Pb5Ba3Se8 (space group P1, no. 1) / ML-r2SCAN+rVV10 shifted to the HSE06 gap / photovoltaic efficiency limit of a 0.5 μm film from direct optical transitions 22.7 %
NaPbSF (space group P4/nmm, no. 129) / ML-r2SCAN shifted to the HSE06 gap / direct absorption coefficient at 589 nm 0.1 per μm
La2SiZn (space group P2_1/m, no. 11) / ML-r²SCAN / average speed of sound 2.42 km s⁻¹
SrCaMnTiO6 (space group P2_1, no. 4) / ML-r2SCAN+U / effective mass of holes in the c direction 2.50 m₀